Estimates, from a fitted model

compound | ML-estimated Young's modulus [gigapascals]
strontium indium germanide (Sr₄InGe₄): 67
Sc0.96Yb1.04Si2O7: 199
terbium boride (Tb₂B₃): 222
vanadium molybdenum silicide (V₁.₆Mo₁.₄Si): 342
Yb-Mg-Mn-Ir compound Yb₃Mg₃Mn₂Ir₈: 168
Ti0.3Hf0.7N: 415
calcium zirconium molybdenum carbide (CaZrMoC₃): 262
AlBRu: 313
Ir-Mn compound Ir₀.₃Mn₀.₇: 244
cobalt molybdenum nitride (Co₂MoN₄): 173
thulium tantalum sulfide (Tm₃TaS₇): 100
Sc-Ni compound Sc₁₁Ni₄: 62
Gd3Cu4Ge4: 146
AlFe₂P₃O₁₂: 122
Al-Ta-Fe-Ni compound Al₀.₂₁₃₄Ta₀.₃₃Fe₀.₄₅Ni₀.₀₀₆₆: 282
Co-Cu-Sn compound CoCu₂Sn: 142